# Neural-network predictions (not calculations)

I41/a CaMoO4(001) on R-3m RbLaO2(10-14)
functional: ML-r2SCAN+rVV10 with HSE06 band edges
valence band offset ΔEv (positive if lower in RbLaO2): -2.04 eV

AlGaN2(100) [wurtzite (11-20)] with an InF3(0001) overlayer
functional: ML-r2SCAN+rVV10 with HSE06 band edges
valence band offset ΔEv (positive if lower in AlGaN2): -3.78 eV

TiO2(100) [P42/mnm] with a BP(110) overlayer
functional: ML-r2SCAN+rVV10 with HSE06 band edges
valence band offset ΔEv (positive if lower in TiO2): 2.41 eV

C2/m Ca3V2O8(100) on Pnma Sb2S3(101)
functional: ML-r2SCAN+rVV10 with HSE06 band edges
valence band offset ΔEv (positive if lower in Sb2S3): -2.35 eV

Ba2PdF6(100) with an AlAs(110) overlayer
functional: ML-r2SCAN+rVV10 with HSE06 band edges
valence band offset ΔEv (positive if lower in Ba2PdF6): 2.80 eV

InP(110) with a MgPdF6(11-20) overlayer
functional: ML-r2SCAN+rVV10 with HSE06 band edges
valence band offset ΔEv (positive if lower in InP): -3.27 eV

BeS(110) with a BaO(100) overlayer
functional: ML-r2SCAN+rVV10 with HSE06 band edges
valence band offset ΔEv (positive if lower in BeS): 2.75 eV

Ge(110) with a Cu2ZnGeS4(001) overlayer, coincidence cell 3
functional: ML-r2SCAN+rVV10 with HSE06 band edges
valence band offset ΔEv (positive if lower in Ge): -0.68 eV

KLaO2(10-14) with an AlAs(110) overlayer
functional: ML-r2SCAN+rVV10 with HSE06 band edges
valence band offset ΔEv (positive if lower in KLaO2): 1.30 eV

Fm-3m KF(100) on R-3m Bi2Te2Se(0001)
functional: ML-r2SCAN+rVV10 with HSE06 band edges
valence band offset ΔEv (positive if lower in Bi2Te2Se): -2.69 eV

Cu2CdGeSe4(001) with a TlErS2(0001) overlayer
functional: ML-r2SCAN+rVV10 with HSE06 band edges
remark: 4f levels left out
valence band offset ΔEv (positive if lower in Cu2CdGeSe4): 0.57 eV

P-3m1 SrZn2P2(10-11) on R-3 CaPtF6(01-12)
functional: ML-r2SCAN+rVV10 with HSE06 band edges
valence band offset ΔEv (positive if lower in CaPtF6): 3.79 eV

YFeO3(100) with a TeO3(01-12) overlayer
functional: ML-r2SCAN+rVV10 with HSE06 band edges
valence band offset ΔEv (positive if lower in YFeO3): -1.26 eV

Sc2Se3(001) with a cubic HfO2(111) overlayer
functional: ML-r2SCAN+rVV10 with HSE06 band edges
valence band offset ΔEv (positive if lower in Sc2Se3): -2.54 eV

LaOF(100) with a Cu2O(110) overlayer
functional: ML-r2SCAN+rVV10 with HSE06 band edges
valence band offset ΔEv (positive if lower in LaOF): 2.43 eV

TlInS2(0001) with a Si(110) overlayer
functional: ML-r2SCAN+rVV10 with HSE06 band edges
valence band offset ΔEv (positive if lower in TlInS2): -0.05 eV

SrS(100) with an In2O3(110) overlayer
functional: ML-r2SCAN+rVV10 with HSE06 band edges
valence band offset ΔEv (positive if lower in SrS): -1.33 eV

SiC(110) [F-43m] with an AgInSe2(101) overlayer
functional: ML-r2SCAN+rVV10 with HSE06 band edges
valence band offset ΔEv (positive if lower in SiC): 0.86 eV

C2/c BeP2(110) on I41/amd Mg2NF(001)
functional: ML-r2SCAN+rVV10 with HSE06 band edges
valence band offset ΔEv (positive if lower in Mg2NF): 1.05 eV

AgLaOS(001) with a MgBr2(0001) overlayer
functional: ML-r2SCAN+rVV10 with HSE06 band edges
valence band offset ΔEv (positive if lower in AgLaOS): -3.89 eV

I4/mmm Ba2SnO4(001) on Fd-3m Si(100), fit 4
functional: ML-r2SCAN+rVV10 with HSE06 band edges
valence band offset ΔEv (positive if lower in Si): -3.12 eV

hexagonal ZnS(0001)B [4H polytype] with a Ba2ZnBi2(110) overlayer, coincidence cell 2
functional: ML-r2SCAN+rVV10 with HSE06 band edges
valence band offset ΔEv (positive if lower in ZnS): 2.63 eV

F-43m InSb(110) on Pm-3m SrTiO3(110)
functional: ML-r2SCAN+rVV10 with HSE06 band edges
valence band offset ΔEv (positive if lower in SrTiO3): 2.88 eV

CeO2(110) with a ScAlN2(110) [wurtzite (10-10)] overlayer
functional: ML-r2SCAN+rVV10 with HSE06 band edges
valence band offset ΔEv (positive if lower in CeO2): 1.70 eV

Bi2Sn2O7(110) with a Rb3AuO(110) overlayer
functional: ML-r2SCAN+rVV10 with HSE06 band edges
valence band offset ΔEv (positive if lower in Bi2Sn2O7): 1.91 eV

CdTe(110) with a HfO2(001) [Pbca] overlayer
functional: ML-r2SCAN+rVV10 with HSE06 band edges
valence band offset ΔEv (positive if lower in CdTe): -3.16 eV

Cu2MgSiS4(010) with a MgS(100) overlayer
functional: ML-r2SCAN+rVV10 with HSE06 band edges
valence band offset ΔEv (positive if lower in Cu2MgSiS4): -0.44 eV

trigonal SiO2(10-10) with a Bi2Te2S(0001) overlayer
functional: ML-r2SCAN+rVV10 with HSE06 band edges
valence band offset ΔEv (positive if lower in SiO2): 3.50 eV

YOF(0001) with a BaNb2O6(010) overlayer
functional: ML-r2SCAN+rVV10 with HSE06 band edges
valence band offset ΔEv (positive if lower in YOF): -0.10 eV

BaSnO3(100) with a RbTmS2(10-14) overlayer
functional: ML-r2SCAN+rVV10 with HSE06 band edges
remark: 4f levels left out
valence band offset ΔEv (positive if lower in BaSnO3): 1.91 eV

Fm-3m KBr(100) on Pnma P2O5(100)
functional: ML-r2SCAN+rVV10 with HSE06 band edges
valence band offset ΔEv (positive if lower in P2O5): 4.52 eV

BeSe(110) with a NbFeSb(110) overlayer
functional: ML-r2SCAN+rVV10 with HSE06 band edges
valence band offset ΔEv (positive if lower in BeSe): 1.26 eV